Rough figures, taken from calculations and perturbed at random

- monoclinic HfO2 (P21/c), Nb on Hf's site next to Zr on Hf's site: approximate HSE06 binding energy (positive if they attract) (Fermi level at the conduction band's bottom) 0.19 eV
- HfZrO4 (Pc), single Y atom replacing Hf with N substituting for O as its nearest neighbour, an ordered alloy: approximate HSE06 binding energy (positive if they attract) (N_O(-1) + Y_Hf(-1) → N_O–Y_Hf(-2)) -0.38 eV
- 4H-SiC, B on C's site next to Ge on Si's site: approximate HSE06 binding energy (positive if they attract) (between neutral defects) 0.02 eV
- bixbyite In2O3 (Ia-3), C_O-V_O pair: approximate HSE06 binding energy at E_F = the conduction band's bottom 2.1 eV
- 2H-AlN, Zr_Al-H_i pair: approximate HSE06 neutral-state association energy 3.94 eV
- alpha-quartz SiO2, C_Si-Ge_Si pair: approximate HSE06 binding energy with pair and constituents neutral 0.09 eV
- diamond cubic Si (Fd-3m), Sb_Si substitution beside an Al_Si substitution: approximate HSE06 binding energy (positive if they attract) (Al_Si(-1) + Sb_Si(+1) → Al_Si–Sb_Si(0)) 0.59 eV
- θ-Al2O3, hafnium replacing an aluminum atom paired with nitrogen on the oxygen site: approximate HSE06 fixed-charge binding energy for Hf_Al(+1) + N_O(0) → Hf_Al–N_O(+1) 0.06 eV
- wurtzite GaN (P63mc), S on N's site next to interstitial F: approximate HSE06 (remark: F_i can rearrange into a lower defect) neutral-state association energy 3.3 eV
- bulk hexagonal BN, B on N's site next to O on N's site: approximate HSE06 energy released by the reaction B_N(-1) + O_N(+1) → B_N–O_N(0) 1.1 eV
- monoclinic ZrO2 (P21/c), vacancy of Zr next to interstitial H: approximate HSE06 (remark: the host may rearrange around v_Zr–H_i(+1); the host may rearrange around v_Zr(0); v_Zr can rearrange into a lower defect) binding energy of the pair in charge state +1 1.34 eV